These calculated values have been blurred a little, so none is exact

HfO2 (Pca21), Sc on Hf's site next to Ta on Hf's site by approximate HSE06 (remark: some electrons of Sc_Hf–Ta_Hf(-5) may be the host's own; Sc_Hf–Ta_Hf(-5) may not be converged; some electrons of Sc_Hf–Ta_Hf(-6) may be the host's own; Sc_Hf–Ta_Hf(-6) may not be converged) => E_CBM - E(5-/6-) -0.1 eV